Surrogate-model predictions

Within ML-estimated r²SCAN, nitrogen hopping between interstitial positions in 3C-SiC (F-43m) (q=+3) is found to have a migration barrier of 2.82 eV.